These calculated values have been blurred a little, so none is exact.

The approximate r2SCAN+rVV10 with HSE06 band edges functional places the hole barrier from ZnSnF<sub>6</sub> into BiAlO<sub>3</sub> for R-3 ZnSnF6(01-12) on R3c BiAlO3(11-20) at about -2.69 eV.
For a system consisting of cubic ZnSe<sub>2</sub> (110) on rhombohedral RbHoO<sub>2</sub> (0001) (remark: 4f levels left out), the approximate r2SCAN+rVV10 with HSE06 band edges hole barrier from ZnSe<sub>2</sub> into RbHoO<sub>2</sub> is about 0.61 eV.
The hole barrier from NbO<sub>2</sub> into RbHoO<sub>2</sub> for tetragonal NbO<sub>2</sub> (100) on rhombohedral RbHoO<sub>2</sub> (0001) (remark: 4f levels left out), according to approximate r2SCAN+rVV10 with HSE06 band edges, is -0.1 eV.
Density functional theory with approximate r2SCAN+rVV10 with HSE06 band edges puts the hole barrier from ZnSb into PbZrO<sub>3</sub> for orthorhombic ZnSb (010) on antiferroelectric PbZrO<sub>3</sub> (100) at about 0.5 eV.
